Q: What does ML-DFT-r2SCAN give for amorphous NbGeWOx (Nb:Ge:W = 37:33:30) (remark: a learned potential made the glass)?
A: The total dielectric constant (electronic + ionic) is 11.

Task: estimate the ML-DFT-r2SCAN result for CaK2P4O12 [P2_1/c, No. 14] (calculated at 300 K).
Answer: lattice thermal conductivity without isotope scattering 0.9 W m⁻¹ K⁻¹

Task: estimate the ML-DFT-HSE06 result for the (001) surface of Cs12AlIn3P8 [P-4, No. 81] (from the bulk band edges).
Answer: valence band maximum below the vacuum level 2.0 eV

Task: estimate the ML-r²SCAN with hybrid band edges result for amorphous In2O3 on SiGe (remark: a learned potential made the glass; this method failed a lab check).
Answer: ΔEc (insulator minus the semiconductor) -1.3 eV